A fitted model's guesses for possibly hypothetical materials (not simulated directly)

- Ge2S3 (P-31m), (0001) surface: ML-r2SCAN+rVV10 valence band maximum below the vacuum level 6.41 eV
- Cu₃Ge₂LiS₇Zn(100) slab (Cc, #9): ML-r²SCAN valence band maximum below the vacuum level 4.96 eV
- NbRb₃Te₄(100) slab (I-43m, #217): ML-r²SCAN valence band maximum below the vacuum level 4.98 eV
- La4O5Se (P-3m1), (10-10) surface: ML-r²SCAN valence band maximum below the vacuum level 4.77 eV